# Approximate values from a learned model for possibly hypothetical materials (not simulated directly)

ML-r2SCAN+rVV10 run on P63/mmc MoS2(0001) on Fm-3m TaN(100) (remark: this method failed a lab check) finished: work of separation = 1.02 J/m²
ML-r2SCAN+rVV10 run on P-3m1 MgCl2(0001) on R-3m GaGeTe(0001), fit 2 (remark: this method failed a lab check) finished: work of separation = 0.17 J/m²
ML-r2SCAN+rVV10 run on SrTl(111) on XeIF7(112) (remark: this method failed a lab check) finished: work of separation = 4.55 J/m²
ML-r2SCAN+rVV10 run on NiTe2(0001) on Tm(0001) (remark: this method failed a lab check) finished: work of separation = 2.45 J/m²
ML-r2SCAN+rVV10 run on Mg3NF3(100) on cubic GaN(110) (remark: this method failed a lab check) finished: work of separation = 1.58 J/m²
ML-r2SCAN+rVV10 run on Nb4AlC3(0001) on Li(110) (remark: this method failed a lab check) finished: work of separation = 2.20 J/m²
ML-r2SCAN+rVV10 run on WC(10-11) on Ge(111) (remark: this method failed a lab check) finished: work of separation = 2.83 J/m²
ML-r2SCAN+rVV10 run on HgF2(111) on Sb2Se3(100) (remark: this method failed a lab check) finished: work of separation = 0.57 J/m²
ML-r2SCAN+rVV10 run on F-43m AlAs(110) on P-3m1 SrMg2Sb2(0001) (remark: this method failed a lab check) finished: work of separation = 0.69 J/m²
ML-r2SCAN+rVV10 run on Mo(110) on Tb2O2Te(101) (remark: this method failed a lab check) finished: work of separation = 1.40 J/m²
ML-r2SCAN+rVV10 run on P6/mmm SrPd5(10-10) on I41/amd HfSiO4(100) (remark: this method failed a lab check) finished: work of separation = 1.16 J/m²
ML-r2SCAN+rVV10 run on TiN(100) on BaO(100) (remark: this method failed a lab check) finished: work of separation = 0.77 J/m²
ML-r2SCAN+rVV10 run on P21/c La2SiO5(010) on Fm-3m CaF2(110) (remark: this method failed a lab check) finished: work of separation = 0.96 J/m²
ML-r2SCAN+rVV10 run on hexagonal CdSe(10-10) on hexagonal BN(0001) (remark: this method failed a lab check) finished: work of separation = 0.24 J/m²
ML-r2SCAN+rVV10 run on Rh(100) on ferroelectric orthorhombic ZrO2(100) (remark: this method failed a lab check) finished: work of separation = 1.95 J/m²
ML-r2SCAN+rVV10 run on Pa-3 PdSb2(100) on Cmc21 Ge2ON2(010), fit 2 (remark: this method failed a lab check) finished: work of separation = 1.36 J/m²